Estimated by a model fitted to DFT

Crystal & Theory & Remark & Ideal work of separation (W$_{sep}$) [J m-2] \\
\hline
Pnma Cr3C2(100) on P-4m2 AlInP2(112) [zincblende (110)] & ML-r2SCAN+rVV10 & this method failed a lab check: work of separation & 2.9 \\
monoclinic HfZrO$_4$(10$\bar{2}$) [ferroelectric hafnia (210)] with a trigonal AlPO$_4$(10$\bar{1}$0) overlayer & ML-r2SCAN+rVV10 & - & 1.6 \\
α-CaF$_2$(111) with a trigonal La$_2$O$_3$(01$\bar{1}$1) overlayer & ML-r2SCAN+rVV10 & - & 1 \\
rhombohedral La$_2$GeI$_2$(0001) with a cubic GaSb(111)A overlayer & ML-r2SCAN+rVV10 & - & 0.2 \\
rhombohedral LiTaO$_3$(11$\bar{2}$0) with a cubic LuRh$_2$(100) overlayer & ML-r2SCAN+rVV10 & this method failed a lab check: work of separation & 1.9 \\
trigonal Ho$_2$O$_2$Se(01$\bar{1}$1) with a cubic Rb$_2$S(110) overlayer & ML-r2SCAN+rVV10 & - & 0.5 \\
tetragonal RbN$_3$(001) with a tetragonal Mo$_2$N(101) overlayer & ML-r2SCAN+rVV10 & this method failed a lab check: work of separation & 1 \\
hexagonal Al$_5$C$_3$N(0001) with an orthorhombic Ca$_3$GeO(110) overlayer & ML-r2SCAN+rVV10 & - & 1.1 \\